Surrogate-model predictions for materials that may not exist (not simulated directly)

- amorphous W73Si23Al4: ML-DFT-r2SCAN (remark: a learned potential made the glass) CN_avg 12.4
- Li33W48Mo12Co7 glass: ML-DFT-r2SCAN (remark: a learned potential made the glass) CN_avg 11.8
- amorphous La14As14Se72: ML-r²SCAN+rVV10 (remark: a learned potential made the glass) CN_avg 3.0
- Co68B15P9Fe8 glass: ML-DFT-r2SCAN (remark: a learned potential made the glass) CN_avg 12.0